crystal	space group	case	theory	median free path (heat carriers) [nm]
Cr4CoZnSe8	F-43m	at T = 300 K	ML-r²SCAN	123